Estimates for ideal, clean interfaces

We ran estimated r2SCAN+rVV10 on Fm-3m Cu(100) on Pm-3m SrMg(110) and found that its work of separation is 2.1 J/m².

When a film of cubic Y₂C₃ (110) on trigonal SiO₂ (01-11) is calculated with estimated r2SCAN+rVV10 (remark: this method failed a lab check: work of separation), the work of separation is 2.7 J/m².

When I41/amd YSi2(001) on Fm-3m SnF3(100) is calculated with estimated r2SCAN+rVV10 (remark: this method failed a lab check: work of separation), the work of separation is 0.6 J/m².

When a film of tetragonal CuAu (110) on tetragonal YVO₄ (110) is calculated with estimated r2SCAN+rVV10 (remark: this method failed a lab check: work of separation), the work of separation is 0.8 J/m².

We ran estimated r2SCAN+rVV10 on Pm-3m Pd3Sn(110) on Fd-3m LaRu2(100) and found that its work of separation is 3.6 J/m².

When a film of monoclinic Ba₂ZnO₃ (001) on orthorhombic PdSe₂ (001) is calculated with estimated r2SCAN+rVV10, the work of separation is 0.7 J/m².

When Pmmn TaNi3(100) on Pna21 MgGeN2(100) is calculated with estimated r2SCAN+rVV10 (remark: this method failed a lab check: work of separation), the work of separation is 3.1 J/m².

We ran estimated r2SCAN+rVV10 on the Mo (110)/SiC (110) (zinc blende type) interface (remark: this method failed its lab check) and found that its work of separation is 4 J/m².

When a film of rhombohedral HgIn (10-14) on hexagonal Li₃P (10-10) is calculated with estimated r2SCAN+rVV10 (remark: this method failed a lab check: work of separation), the work of separation is 0.9 J/m².

We ran estimated r2SCAN+rVV10 on a film of tetragonal GdVO₄ (100) on rhombohedral SrNiF₆ (10-10) and found that its work of separation is 1.1 J/m².

We ran estimated r2SCAN+rVV10 on a film of cubic Au (111) on monoclinic TlAsS₂ (001) (remark: this method failed a lab check: work of separation) and found that its work of separation is 0.7 J/m².

When a film of trigonal Sc₂C (01-11) on hexagonal YB₂ (10-11) is calculated with estimated r2SCAN+rVV10, the work of separation is 2.6 J/m².

We ran estimated r2SCAN+rVV10 on a film of hexagonal HfB₂ (0001) on cubic InP (111)A (remark: this method failed a lab check: work of separation) and found that its work of separation is 3.2 J/m².

We ran estimated r2SCAN+rVV10 on a film of trigonal Hf₂N₂S (0001) on cubic Cs₂PtCl₆ (111) and found that its work of separation is 0.4 J/m².

When I4/mmm Gd2BiO2(101) on P63/mcm Zr5Si3(0001) is calculated with estimated r2SCAN+rVV10, the work of separation is 2.3 J/m².

When Pnma PdSi(011) on I4/mcm W2B(101) is calculated with estimated r2SCAN+rVV10, the work of separation is 4.3 J/m².